* In2Ga2Te3Se3 [P63mc]: ML-r²SCAN+rVV10 highest phonon frequency 269 cm-1
* SrRh₅ [P6/mmm, no. 191]: ML-r2SCAN elastic constant (C13) 110 GPa